Surrogate-model predictions

1. V₃Sb(100) [Pm3̄n] deposited on Ta₃Al₂C(110) [P4₁32]: estimated r2SCAN+rVV10 separation work 4.09 J m⁻²
2. CaBr₂(110) [Pnnm] deposited on Ca₂Si(100) [Pnma]: estimated r2SCAN+rVV10 separation work 0.49 J m⁻²
3. MgSiAs₂(001) [I4̄2d] deposited on Sr₂ZnN₂(001) [I4/mmm]: estimated r2SCAN+rVV10 separation work 0.56 J m⁻²
4. NiSi₂(111) [Fm3̄m] deposited on SrAg₅(0001) [P6/mmm]: estimated r2SCAN+rVV10 separation work 2.04 J m⁻²
5. P-4m2 AlInAs2(112) [zincblende (110)] on P63/mmc MoSe2(0001): estimated r2SCAN+rVV10 separation work 0.26 J m⁻²
6. Fd-3m LaNi2(111) on P-3m1 MgBr2(0001): estimated r2SCAN+rVV10 (remark: this method failed a lab check: work of separation) separation work 0.38 J m⁻²
7. ZrSe₃(001) [P2₁/m] deposited on BaSiN₂(010) [Cmce]: estimated r2SCAN+rVV10 separation work 0.64 J m⁻²
8. CoPt(100) [P4/mmm] deposited on ZnGeP₂(110) [I4̄2d]: estimated r2SCAN+rVV10 (remark: this method failed a lab check: work of separation) separation work 2.94 J m⁻²